Learned estimates of DFT results for real and hypothetical materials.

YB2 on Si (100), with Sc segregated at the interface was studied in ML-r2SCAN meta-GGA, where its interfacial energy σ equals 0.57 J m⁻².

Within ML-r2SCAN meta-GGA, Ti3AlC2 on InGaP2(001) is found to have an interfacial energy σ of -1.09 J m⁻².

ZrIr2 on InP (100) was studied in ML-r2SCAN meta-GGA, where its interfacial energy σ equals 0.40 J m⁻².

Within ML-r2SCAN meta-GGA, TiNi3 on Si (100), with W segregated at the interface is found to have an interfacial energy σ of 0.66 J m⁻².

Within ML-r2SCAN meta-GGA, PdPb2 on GaN (000-1) is found to have an interfacial energy σ of 1.54 J m⁻².

Zr3Si2 on SiGe(110) was studied in ML-r2SCAN meta-GGA, where its interfacial energy σ equals 0.84 J m⁻².

Hf2Cu on Si (100), with P segregated at the interface was studied in ML-r2SCAN meta-GGA, where its interfacial energy σ equals -0.19 J m⁻².

TiB on F-terminated diamond (110) was studied in ML-r2SCAN meta-GGA, where its interfacial energy σ equals -3.37 J m⁻².

Zr2Rh on c-BN(110) was studied in ML-r2SCAN meta-GGA, where its interfacial energy σ equals 2.42 J m⁻².

PdZn on ZnTe (110) was studied in ML-r2SCAN meta-GGA, where its interfacial energy σ equals 1.04 J m⁻².

Within ML-r2SCAN meta-GGA, RhSn2 on InAlAs2 (110) is found to have an interfacial energy σ of 0.80 J m⁻².

Within ML-r2SCAN meta-GGA, TiS on GaP (100) is found to have an interfacial energy σ of 0.84 J m⁻².

WB2 on CdSe(10-10) was studied in ML-r2SCAN meta-GGA, where its interfacial energy σ equals 1.71 J m⁻².

Within ML-r2SCAN meta-GGA, Ni2In3 on H-terminated diamond (111) is found to have an interfacial energy σ of -0.10 J m⁻².

Within ML-r2SCAN meta-GGA, TiN on CdSe (0001) is found to have an interfacial energy σ of 1.10 J m⁻².

Within ML-r2SCAN meta-GGA, Ti3Ga on ZnO (10-10) is found to have an interfacial energy σ of -3.61 J m⁻².

ErPt3 on Si (110), with Al segregated at the interface was studied in ML-r2SCAN meta-GGA, where its interfacial energy σ equals -0.40 J m⁻².

Ag3Sn on β-Ga2O3 (001) was studied in ML-r2SCAN meta-GGA, where its interfacial energy σ equals 1.32 J m⁻².

Within ML-r2SCAN meta-GGA, Au3Cu on BP (001) is found to have an interfacial energy σ of 0.89 J m⁻².

Within ML-r2SCAN meta-GGA, GdB6 on ZnSe (110) is found to have an interfacial energy σ of 0.49 J m⁻².

Within ML-r2SCAN meta-GGA, TiFe on In2AsP(001) is found to have an interfacial energy σ of 0.35 J m⁻².

Within ML-r2SCAN meta-GGA, NbIr on 3C-SiC (100) is found to have an interfacial energy σ of 1.65 J m⁻².

V3Ge on GaAs (110) was studied in ML-r2SCAN meta-GGA, where its interfacial energy σ equals 0.95 J m⁻².

Within ML-r2SCAN meta-GGA, V2H on InP(001) is found to have an interfacial energy σ of 0.20 J m⁻².

Within ML-r2SCAN meta-GGA, ScCu2Ga on CdZnTe2 (001) is found to have an interfacial energy σ of -0.10 J m⁻².

Within ML-r2SCAN meta-GGA, ErGa3 on InAs(110) is found to have an interfacial energy σ of 0.20 J m⁻².

Zr3Au on BAs (001) was studied in ML-r2SCAN meta-GGA, where its interfacial energy σ equals 0.01 J m⁻².

Within ML-r2SCAN meta-GGA, Pt5Ga3 on Si (111) is found to have an interfacial energy σ of -0.35 J m⁻².

Pt2Sn3 on InP (110) was studied in ML-r2SCAN meta-GGA, where its interfacial energy σ equals 0.71 J m⁻².

Within ML-r2SCAN meta-GGA, La3Se4 on SiGe (100) is found to have an interfacial energy σ of 0.80 J m⁻².

Within ML-r2SCAN meta-GGA, YPd3 on c-BN (110) is found to have an interfacial energy σ of 3.38 J m⁻².

TiNiGa on AlGaN2(000-1) was studied in ML-r2SCAN meta-GGA, where its interfacial energy σ equals 0.44 J m⁻².